These calculated values have been blurred a little, so none is exact.

Our approximate r2SCAN estimate of the grain boundary segregation free energy for Cr solute in Mo at 550 K is -0.55 eV.
The approximate r2SCAN result for the E_seg (relative to bulk In0.5Ga0.5As) of F_i at the In0.5Al0.5As/In0.5Ga0.5As(001) heterointerface (1.44·10¹⁴ at./cm²) is -0.60 eV.
The approximate r2SCAN functional places the [0 0 1] migration barrier for Sn interstitial migration in HfSiO4 (I4_1/amd, zircon-type, q=0) (remark: The lowest form's or the saddle's largest moves, in the smaller cell and then in HSE06, add up to over 0.8 Å, so HSE06's value is less sure) at 0.1 eV.
In the approximate dielectric-dependent hybrid + spin-orbit coupling description of Ba0.5Sr0.5Hf0.25Ti0.75O3/SrSnO3 on GdScO3(001), the VBO (first layer relative to the second layer) is about 0.88 eV.
The E_F − E_v at the interface for HfN on a c-BN(110) substrate (remark: this method failed its lab check), according to approximate r2SCAN with HSE06 band edges, is about 1.9 eV.
Checked the approximate HSE06 + spin-orbit coupling VBO (first layer relative to the second layer) for the CdxMg1−xS (x = 0.75)/ZnTe heterojunction, (001) orientation, at the in-plane lattice constant of InP and got about -1.55 eV.
